Provenance: each value below was estimated by a machine-learned model emulating the named method, and none was calculated or measured. Some random noise has been added.

Density functional theory with estimated r²SCAN puts the segregation energy per dopant atom for the Ta/Ge (110) heterointerface hosting fluorine at an interstitial site (remark: an idealized interface) at -1.96 eV.
The estimated HSE06 prediction for the binding energy (positive if they attract) (between neutral defects) of Ba on Si's site next to Ti on Si's site in diamond cubic Si (Fd-3m) is 2.62 eV.
[estimated r²SCAN] The work of separation (relaxed, with the impurity staying on whichever surface gives the lower energy) for Cu (111) on NiGe (111) with sulfur impurities at 1.2e15 cm⁻² where the two meet (remark: not checked against measurements) is about 0.7 J m-2.
The estimated r²SCAN functional places the relaxed adhesion energy (work per area to split the interface, minimized over which surface keeps the impurity) for the Nb (110)/YF3 (010) interface after the addition of 4.8 nitrogen atoms per square nanometre (remark: not checked against measurements) at about 0.6 J m-2.
